Machine-learning estimates, not calculations

ML-estimated HSE06 run on silicon, Sn on Si's site next to interstitial Mn finished: binding energy (Fermi level at the valence band's top) = 0.1 eV
ML-predicted HSE06 run on 4H-SiC, Si replacing a C atom paired with a Cr interstitial finished: binding energy (positive if they attract) (Si_C(0) + Cr_i(+2) → Si_C–Cr_i(+2)) = 1.11 eV
ML-predicted HSE06 run on monoclinic ZrO2, As_O-Lu_Zr complex finished: pair binding energy at total charge +2 = 0.97 eV
estimated HSE06 run on α-quartz SiO2 [P3221], 1NN complex of one Ge atom in place of a host Si atom with Re on the Si sublattice finished: charge-conserving binding energy for Ge_Si(-1) + Re_Si(-1) → Ge_Si–Re_Si(-2) = 0.03 eV
ML-predicted HSE06 run on wurtzite ZnO [P63mc], nearest-neighbor pair of Se in place of one O atom and Li at a Zn site finished: binding energy (attraction positive) for Li_Zn(-1) + Se_O(0) → Li_Zn–Se_O(-1) = 0.12 eV
surrogate HSE06 run on zinc-blende SiGe, single H interstitial paired with an extra Ni atom between lattice sites at nearest-neighbour distance, an ordered alloy finished: energy gain upon H_i(0) + Ni_i(0) → H_i–Ni_i(0) = 0.74 eV
estimated HSE06 run on germanium, Zn_Ge substitutional defect with a single O atom replacing Ge as its nearest neighbour finished: pair binding energy (O_Ge(+1) + Zn_Ge(-2) → O_Ge–Zn_Ge(-1)) = 1.46 eV
ML-predicted HSE06 run on monoclinic HfO2 [P21/c], I_O-In_Hf pair finished: pair binding energy at total charge -2 = 0.71 eV
surrogate HSE06 run on bixbyite In2O3, Zn_In-Ni_i complex finished: neutral-state association energy = 2.67 eV
ML-predicted HSE06 run on bulk hexagonal BN, Na interstitial beside an Y_B substitution finished: stabilization energy of the pair in Y_B(0) + Na_i(0) → Y_B–Na_i(0) = 1.92 eV
estimated HSE06 run on α-Al2O3, complex of Be at an Al site and Zr in place of one Al atom finished: complex binding energy, Be_Al(-1) + Zr_Al(-1) → Be_Al–Zr_Al(-2) = -0.04 eV
ML-HSE06 run on diamond, Mg on C's site next to Ti on C's site finished: binding energy of the complex formed via Mg_C(+1) + Ti_C(0) → Mg_C–Ti_C(+1) = 4.23 eV
surrogate HSE06 run on anatase TiO2, Br replacing an O atom paired with a Cl interstitial finished: binding energy (positive if they attract) (Fermi level at the host's own trapped hole's level) = -0.12 eV
ML-estimated HSE06 run on β-Ga2O3, interstitial K atom adjacent to the O interstitial finished: binding energy associated with K_i(+1) + O_i(+1) → K_i–O_i(+2) = -0.12 eV
surrogate HSE06 run on wurtzite GaN [P63mc], Ba on Ga's site next to Ti on Ga's site finished: binding energy at E_F = the valence band's top = 0.07 eV
ML-predicted HSE06 run on litharge-type SnO, N_O substitutional defect next to I occupying one O site finished: binding energy for all-neutral constituents = 1.03 eV
ML-predicted HSE06 run on zinc-blende GaAs, substitutional Y on the Ga site immediately neighbouring Ti substituting for Ga finished: binding energy when E_F lies at the conduction band's bottom = 0.06 eV